Approximate values from a learned model for known or invented materials (not calculations):

## monolayer HfSe2 on TiN(110)
ML-r²SCAN+rVV10 with HSE06 band edges results
remark: this method failed a lab check
electron barrier: 0.14 eV

## Cd(0001) contact to ML α-In2Se3 (octahedral In down)
ML-r²SCAN+rVV10 with HSE06 band edges results
remark: this method failed a lab check
electron barrier: -0.57 eV

## Tl(0001) contact to ML h-BN
ML-r²SCAN+rVV10 with HSE06 band edges results
remark: this method failed a lab check
electron barrier: 2.17 eV

## TiSe2 contact to ML SnO
ML-r²SCAN+rVV10 with HSE06 band edges results
remark: this method failed a lab check
electron barrier: 3.02 eV